These calculated values have been blurred a little, so none is exact

approximate HSE06 gives W substituting for Hf and a single O interstitial on neighbouring sites in HfZrO4 (Pc) (an ordered alloy) a location of ε(+2/0) above the valence band edge of 1.89 eV.
approximate HSE06 predicts that a complex of a single Ti atom replacing Al and one Zr atom in place of a host Al atom at nearest-neighbour separation in α-Al2O3 has a ε(+2/+1) above the valence band maximum of 3.63 eV.
approximate HSE06 gives the F_O-N_O complex in beta-Ga2O3 (C2/m) a position of the +1/0 level above the VBM of 1.54 eV.
approximate HSE06 gives a P atom occupying a Si site beside As in place of one Si atom in α-quartz SiO2 (remark: the host may rearrange around As_Si–P_Si(0); the host may rearrange around As_Si–P_Si(-2)) a ε(0/-2) referenced to the valence band edge of 6.64 eV.